# Neural-network predictions for real and hypothetical materials (not first-principles results)

formula; space group; method; energy at which direct absorption first reaches 10 per micrometre [eV]
CsInMo2O8; P-3m1, trigonal; ML-r²SCAN shifted to the HSE06 gap; 5.87
K2Hg(SeO4)2; R-3m; ML-r²SCAN shifted to the HSE06 gap; 4.89
Hf3GeO8; I-42m, tetragonal; ML-r²SCAN shifted to the HSE06 gap; 6.84
C10H8AgClN2; P212121; ML-r²SCAN+rVV10 shifted to the HSE06 gap; 3.97
BaCa3C4N12O16; I4/mcm, tetragonal; ML-r²SCAN shifted to the HSE06 gap; 4.10
C6H14FNO5; P21, monoclinic; ML-r²SCAN+rVV10 shifted to the HSE06 gap; 8.24
Rb2PbCl2F4; C2/m, monoclinic; ML-r²SCAN+rVV10 shifted to the HSE06 gap; 4.71
Zn3InSbTe9As4; P21/c, monoclinic; ML-r²SCAN+rVV10 shifted to the HSE06 gap; 1.66